Output of a DFT surrogate for real and hypothetical materials (not simulated directly)

K₂Li₂V₄C₇S₈ (No. 147) by ML-r²SCAN+rVV10 → CBM effective mass 1.38 m0
C₇H₁₃InO₂ (No. 2) by ML-r²SCAN and r²SCAN+rVV10 → electronic contribution to the dielectric constant 2.66
LaCuOS (001)/MoSe₂ (0001) interface by ML-r²SCAN+rVV10 with HSE06 band edges → valence band discontinuity ΔEv (positive if higher in LaCuOS) 0.53 eV
LiLa₃Ti₂O₉(001) surface (No. 4), from the bulk band edges by ML-HSE06 → ionization potential 6.19 eV
Sc4N (C2/m) by ML-r2SCAN → estimated energy gap 0.00 eV
La₂YBi₃S₆O₃(101) surface (No. 129) by ML-r²SCAN+U+rVV10 → ionization potential 5.11 eV
La₂RuP (No. 38), Ru–La exchange defect, charge: 0 by ML-r2SCAN → formation energy of a close antisite pair 4.19 eV
Ba₆Sr₅Sn₂Ge₅(21̄1̄2) surface (No. 162) by ML-r²SCAN+rVV10 → work function φ 2.56 eV